Machine-learning estimates for possibly hypothetical materials (not first-principles results):

When tetragonal La3Y3In5Au (space group P-42m, tetragonal) is calculated with ML-r2SCAN meta-GGA, the reflectance (633 nm) is 57.4 %.

When orthorhombic BaPt5Sn2 (space group Immm, orthorhombic) is calculated with ML-r2SCAN meta-GGA, the reflectance (633 nm) is 58.7 %.

When triclinic NdCuGa2 (space group P1, triclinic) is calculated with ML-r2SCAN meta-GGA, the reflectance (633 nm) is 54.4 %.

We ran ML-r2SCAN meta-GGA on Ba2SrSc (space group C2/m) and found that its reflectance (633 nm) is 57.6 %.

When triclinic PdNF (space group P-1, triclinic) is calculated with ML-r2SCAN+rVV10, the reflectance (633 nm) is 23.0 %.

We ran ML-r2SCAN meta-GGA on tetragonal La2CuMg3Si4 (space group P-4m2, tetragonal) and found that its reflectance (633 nm) is 51.4 %.

When tetragonal MgLi4N5 (space group I4/m, tetragonal) is calculated with ML-r2SCAN meta-GGA, the reflectance (633 nm) is 50.5 %.

When tetragonal VPd5Zn (space group P4/mmm, tetragonal) is calculated with ML-r2SCAN meta-GGA, the reflectance (633 nm) is 64.2 %.

When BaZnVAl2 (space group P2/c) is calculated with ML-r2SCAN meta-GGA, the reflectance (633 nm) is 48.8 %.

We ran ML-r2SCAN meta-GGA on orthorhombic Y6Co2Ga (space group Immm, orthorhombic) and found that its reflectance (633 nm) is 54.4 %.

We ran ML-r2SCAN meta-GGA on orthorhombic Mg3V6Cu2Pd4Au9 (space group Pmmm, orthorhombic) and found that its reflectance (633 nm) is 58.6 %.

We ran ML-r2SCAN meta-GGA on hexagonal Ba3LiIn2Ga6 (space group P6/mmm, hexagonal) and found that its reflectance (633 nm) is 56.4 %.

We ran ML-r2SCAN meta-GGA on triclinic Sr2Co4AgHg2P3 (space group P1, triclinic) and found that its reflectance (633 nm) is 49.4 %.

We ran ML-r2SCAN meta-GGA on tetragonal Zr3Ru2Au (space group P4/mmm, tetragonal) and found that its reflectance (633 nm) is 55.2 %.

We ran ML-r2SCAN meta-GGA on monoclinic La4GaSeS2 (space group P2/m, monoclinic) and found that its reflectance (633 nm) is 39.2 %.

We ran ML-r2SCAN meta-GGA on orthorhombic Ba9Sr3Ta4Ni10N3 (space group Cmcm, orthorhombic) and found that its reflectance (633 nm) is 43.9 %.

We ran ML-r2SCAN meta-GGA on orthorhombic ordered Sr0.5Ca0.5Ga (space group Amm2, orthorhombic) and found that its reflectance (633 nm) is 50.5 %.

When monoclinic Sr6Ta2Mn2Fe2Si9 (space group C2/m, monoclinic) is calculated with ML-r2SCAN meta-GGA, the reflectance (633 nm) is 44.2 %.

When ScRhFe5 (space group P4/mmm) is calculated with ML-r2SCAN meta-GGA, the reflectance (633 nm) is 59.5 %.

When monoclinic Eu3MoRh2 (space group Cc, monoclinic) is calculated with ML-r2SCAN meta-GGA, the reflectance (633 nm) is 51.6 %.

When cubic TaNi4Pd (space group F-43m, cubic) is calculated with ML-r2SCAN meta-GGA, the reflectance (633 nm) is 63.7 %.

We ran ML-r2SCAN meta-GGA on triclinic ordered La2Al0.5Ga3.5Pt5 (space group P-1, triclinic) and found that its reflectance (633 nm) is 54.9 %.

We ran ML-r2SCAN meta-GGA on Dy2CaGe2 (space group P4/mbm) and found that its reflectance (633 nm) is 45.6 %.

We ran ML-r2SCAN meta-GGA on hexagonal Zr5PtSn3 (space group P63/mcm, hexagonal) and found that its reflectance (633 nm) is 50.0 %.

We ran ML-r2SCAN meta-GGA on orthorhombic Sr2Ca2Ga4NiGeIr (space group Pmmm, orthorhombic) and found that its reflectance (633 nm) is 51.8 %.

We ran ML-r2SCAN meta-GGA on Rh2IrIn (space group P4/mmm) and found that its reflectance (633 nm) is 68.6 %.

We ran ML-r2SCAN meta-GGA on tetragonal SrNb2O5 (space group P4/mmm, tetragonal) and found that its reflectance (633 nm) is 51.7 %.

When Ag2Ca6Ge (space group Cmmm) is calculated with ML-r2SCAN meta-GGA, the reflectance (633 nm) is 60.8 %.

When tetragonal ScMg4N5 (space group I4/m, tetragonal) is calculated with ML-r2SCAN meta-GGA, the reflectance (633 nm) is 28.8 %.

We ran ML-r2SCAN meta-GGA on Ir3Ge (space group Fm-3m) and found that its reflectance (633 nm) is 58.6 %.

When Bi4Ru5Zn (space group P4/mmm) is calculated with ML-r2SCAN meta-GGA, the reflectance (633 nm) is 53.6 %.

We ran ML-r2SCAN meta-GGA on orthorhombic Ta2Ir3Rh3 (space group Pmmm, orthorhombic) and found that its reflectance (633 nm) is 55.8 %.